Neural-network predictions for materials that may not exist:

Calculations on Fm-3m NaF(100) on R-3m NaHoS2(0001) with ML-r2SCAN+rVV10 (remark: this method failed a lab check) yield a work of separation W_sep of 0.40 J/m^2.

With ML-r2SCAN, we obtain for the (211) LaAl2Ni3Pd surface (P-4) a surface energy γ of 1.50 J/m^2.

With ML-r2SCAN with HSE06's shift, we obtain for amorphous Sb52Ga26Ge22 (remark: a learned potential made the glass; this method failed a lab check) a predicted E_g (Tauc) of 0.35 eV.

With an ML model of a dielectric-dependent hybrid + spin-orbit coupling, we obtain for KNbO3/BiSc0.5Lu0.5O3, pseudomorphic on KTaO3(001) (remark: this method failed a lab check) a conduction-band offset (BiSc0.5Lu0.5O3 minus KNbO3) of 1.56 eV.

With ML-r2SCAN+rVV10 with HSE06 band edges, we obtain for the Fe(110)/1L SnS junction (remark: this method failed a lab check) a Φ_Bn of 0.95 eV.

Calculations on the point defect S(In) in InSbS3 (Pnma) with ML-r2SCAN+rVV10 with HSE06 band edges (remark: further charges may be stable) yield a (+/0) donor level above the valence band of 1.15 eV.

Calculations on Zn0.5Cd0.5Se/MgS0.3125Se0.6875, pseudomorphic on InAs(001) with ML-HSE06 + spin-orbit coupling (remark: this method failed a lab check) yield a conduction-band offset (MgS0.3125Se0.6875 minus Zn0.5Cd0.5Se) of 1.01 eV.

With ML-r2SCAN+rVV10, we obtain for EuIn2As2 (P63/mmc) a predicted band-gap energy of 0.00 eV.

With an ML model of a learned potential, we obtain for amorphous Si16Se54Te30 a ρ_mass of 4.20 g/cm3.

With ML-r2SCAN+rVV10 with HSE06 band edges, we obtain for the Nb(110)/1L TiS3 junction (remark: this method failed a lab check) a Φ_Bn of -0.07 eV.

With ML-r2SCAN+rVV10, we obtain for SnBi2P4Se18 (I-43m) a bulk elastic modulus of 21.8 GPa.

Calculations on 4H-SiC covered by a-Si0.7Ga0.3O1.13N0.48 with ML-r2SCAN with hybrid band edges (remark: a learned potential made the glass; this method failed a lab check) yield a conduction-band offset (Si0.7Ga0.3O1.13N0.48 minus 4H-SiC) of 1.23 eV.